# Learned estimates of DFT results for real and hypothetical materials (not first-principles results)

crystal; method; remark; result
β-Al1.25In0.5Ga0.25O3–β-AlGa0.5In0.5O3 heterointerface grown on β-Al0.75Ga1.25O3(010); an ML model of a dielectric-dependent hybrid+SOC; this method failed a lab check; conduction band discontinuity ΔE_c (positive if higher in β-AlIn0.5Ga0.5O3) -0.39 eV
NaSbO3/LaSc0.75Lu0.25O3 on La0.5Y0.5ScO3(001); an ML model of a dielectric-dependent hybrid+SOC; this method failed a lab check; conduction band discontinuity ΔE_c (positive if higher in LaSc0.75Lu0.25O3) 3.95 eV